C9H13ClN2O6 (space group P21) by ML-r2SCAN and HSE06 → highest polar longitudinal frequency 3565 cm-1
ZrMoO5 (space group P4/nmm) by ML-r2SCAN → highest polar longitudinal frequency 1016 cm-1
Ba3P6O6N8 (space group P-3) by ML-r2SCAN → highest polar longitudinal frequency 1278 cm-1
Na2LiGd3F12 (space group I41/a) by ML-r2SCAN and HSE06 → highest polar longitudinal frequency 531 cm-1
Y2FeIrO6 (space group P21/c) by ML-r2SCAN+U and HSE06 → highest polar longitudinal frequency 672 cm-1
AgCaBe2(BO3)2F (space group Cc) by ML-r2SCAN → highest polar longitudinal frequency 1432 cm-1
Ag2BeSnS4 (space group I-4) by ML-r2SCAN → highest polar longitudinal frequency 530 cm-1
Zn(NH3)2Br2 (space group Pnma) by ML-r2SCAN and r2SCAN+rVV10 → highest polar longitudinal frequency 3587 cm-1
PbMn(SO4)2 (space group P-1) by ML-r2SCAN+U and HSE06 → highest polar longitudinal frequency 1226 cm-1
PAs2Te4 (space group I212121) by ML-r2SCAN+rVV10 and r2SCAN → highest polar longitudinal frequency 319 cm-1
BaSrAg2P2 (space group P-3m1) by ML-r2SCAN+rVV10 and r2SCAN → highest polar longitudinal frequency 270 cm-1
iodine(III) oxide (I2O3) (space group Pnma) by ML-r2SCAN → highest polar longitudinal frequency 734 cm-1
RaCr2WF10 (space group Pna21) by ML-r2SCAN+U and PBEsol+U → highest polar longitudinal frequency 616 cm-1
C10H16LaO10 (space group P-1) by ML-r2SCAN+U+rVV10 and HSE06 → highest polar longitudinal frequency 3566 cm-1
ZnO3 (space group C2/m) by ML-r2SCAN+rVV10 and HSE06 → highest polar longitudinal frequency 1214 cm-1
BaRbCrGeSe4 (space group C2) by ML-r2SCAN+rVV10 and r2SCAN → highest polar longitudinal frequency 312 cm-1
Rb4CaF6 (space group C2221) by ML-r2SCAN → highest polar longitudinal frequency 410 cm-1
Na2LaPuSe4 (space group P2/m) by ML-r2SCAN and r2SCAN+rVV10 → highest polar longitudinal frequency 213 cm-1
Na2Hf3O7 (space group P21/m) by ML-r2SCAN → highest polar longitudinal frequency 835 cm-1
HgMo3Se6 (space group P-3m1) by ML-r2SCAN+rVV10 and r2SCAN → highest polar longitudinal frequency 351 cm-1
Fr2GeCl6 (space group Fm-3m) by ML-r2SCAN+rVV10 and r2SCAN → highest polar longitudinal frequency 319 cm-1
Rb3Ni2F7 (space group I4/mmm) by ML-r2SCAN+U and HSE06 → highest polar longitudinal frequency 476 cm-1
SnSr5S6 (space group C2/m) by ML-r2SCAN+rVV10 and r2SCAN → highest polar longitudinal frequency 282 cm-1
Sr2O2Te (space group I4/mmm) by ML-r2SCAN → highest polar longitudinal frequency 517 cm-1